{"compound": "Ba3In2As4", "space_group": "C2/c", "method": "ML-r2SCAN+rVV10", "mh [mₑ]": 0.39}